Compound, Functional, Remark, Work of separation W_sep [J m⁻²]
I41/a CaMoO4(001) on R-3m Ba2NF(10-14), ML-r2SCAN+rVV10, this method failed a lab check, 0.9
"rhombohedral Al2O3(0001) covered by tetragonal Co2B(110), lattice match 2", ML-r2SCAN+rVV10, this method failed a lab check, 2.0
P6/mmm La10Si8O3(10-10) on Pnma Ni2Ge(001), ML-r2SCAN+rVV10, this method failed a lab check, 2.9
trigonal HfSe2(0001) covered by monoclinic Lu2SiO5(20-1), ML-r2SCAN+rVV10, this method failed a lab check, 0.4
trigonal Cs2PtC2(10-10) covered by cubic CaTe(100), ML-r2SCAN+rVV10, this method failed a lab check, 0.2
cubic HfPdSn(110) covered by hexagonal MoP(0001), ML-r2SCAN+rVV10, this method failed a lab check, 4.1
tetragonal CrO2(110) covered by rhombohedral AgInO2(01-12), ML-r2SCAN+rVV10, this method failed a lab check, 1.2
cubic BaZrO3(100) covered by tetragonal Bi2O2Se(101), ML-r2SCAN+rVV10, this method failed a lab check, 1.2
trigonal BaMg2Sb2(0001) covered by tetragonal In(110), ML-r2SCAN+rVV10, this method failed a lab check, 0.8
"cubic RbCl(100) covered by orthorhombic Ca3GeO(121), lattice match 2", ML-r2SCAN+rVV10, this method failed a lab check, 0.5
cubic Co2FeAl(100) covered by monoclinic Ta2Te3(20-1), ML-r2SCAN+rVV10, this method failed a lab check, 1.6
orthorhombic In4Se3(010) covered by cubic ZrO2(110), ML-r2SCAN+rVV10, this method failed a lab check, 0.6
trigonal MgI2(0001) covered by cubic VFeSb(100), ML-r2SCAN+rVV10, this method failed a lab check, 0.4
hexagonal BN(0001) covered by tetragonal CdSnP2(101), ML-r2SCAN+rVV10, this method failed a lab check, 0.3
orthorhombic GeS(001) covered by rhombohedral B6O(01-12), ML-r2SCAN+rVV10, this method failed a lab check, 1.8
cubic CaSe(100) covered by monoclinic Y2Si2O7(110), ML-r2SCAN+rVV10, this method failed a lab check, 0.7
tetragonal TiH2(101) covered by cubic Si(111), ML-r2SCAN+rVV10, this method failed a lab check, 2.3
hexagonal YSF(10-10) covered by cubic MgO(100), ML-r2SCAN+rVV10, this method failed a lab check, 0.4
hexagonal MnAs(10-10) covered by rhombohedral MgCN2(01-12), ML-r2SCAN+rVV10, this method failed a lab check, 0.4
P6/mmm TiB2(0001) on Fm-3m MgO(100), ML-r2SCAN+rVV10, this method failed a lab check, 1.2
cubic PbS(100) covered by tetragonal AgAuF4(100), ML-r2SCAN+rVV10, this method failed a lab check, 0.7
Pm-3m ZrRu(100) on P-3m1 MgI2(0001), ML-r2SCAN+rVV10, this method failed a lab check, 0.6
tetragonal CdZnTe2(100) [zincblende (110)] covered by hexagonal BaAgP(0001), ML-r2SCAN+rVV10, this method failed a lab check, 0.6
orthorhombic Ag2GeO3(001) covered by tetragonal TaAs(101), ML-r2SCAN+rVV10, this method failed a lab check, 2.7